Machine-learning estimates, not calculations

| formula | case | theory | remark | ε(0/-1) − E_V [eV] |
|---|---|---|---|---|
| monoclinic HfO2 | Mg_Hf-Re_Hf complex | ML-estimated HSE06 | shallow levels aren't counted | 3.07 |